Estimates, from a fitted model

Columns: ML-estimated electron effective mass [m₀]; ML-estimated bandgap [eV]; ML-estimated bulk modulus K [gigapascals]; ML-estimated formation energy [eV/atom]; ML-estimated thermal conductivity λ [W/m·K]
Ba4Ti2.37Pt0.63O10: 1.78 2.63 100 -3.10 1.5
Zn0.72Cd0.28Se: 0.132 2.30 61 -0.81 3.7
TeS: 0.277 1.38 17 0.00 1.9
KBeCl3: 0.52 7.74 15 -1.99 1.2
CGe: 0.376 2.58 200 0.12 536
Mg3InGaO6: 0.333 4.42 150 -2.63 11
Na2SnO2: 1.07 2.66 32 -1.60 2.6
GaAs0.91P0.09: 0.061 1.49 75 -0.43 14
AgF0.02Br0.98: 0.264 2.60 39 -0.52 0.8
CaMg6CdGe4: 0.310 0.62 54 -0.40 2.4
In7GaAsP7: 0.075 1.36 68 -0.36 9
KInNb2O7: 1.49 3.72 80 -2.58 1.5
BiSeCl: 0.382 1.52 30 -0.67 1.0
Cd4LiP3: 0.084 0.96 60 -0.34 3.1
AgAl5Se8: 0.261 2.81 43 -0.98 1.5
Cd0.7Zn0.75In1.1Sn0.45O4: 0.208 2.84 160 -1.78 4.8